Estimates for ideal, clean interfaces

1. Pnma TiSi(001) grown on P-3m1 HfS2(0001): ML-predicted r2SCAN+rVV10 (remark: this method failed a lab check: work of separation) ideal work of separation (W_sep) 0.92 J m-2
2. F-43m CuBr(111)A grown on P4/nmm LaOF(101): ML-predicted r2SCAN+rVV10 ideal work of separation (W_sep) 0.7 J m-2
3. Im-3m Fe(100) grown on Fm-3m NaBr(100): ML-predicted r2SCAN+rVV10 (remark: this method failed a lab check: work of separation) ideal work of separation (W_sep) 0.41 J m-2
4. I4/mmm NbPd3(112) grown on F-43m AlSb(110): ML-predicted r2SCAN+rVV10 (remark: this method failed a lab check: work of separation) ideal work of separation (W_sep) 2.17 J m-2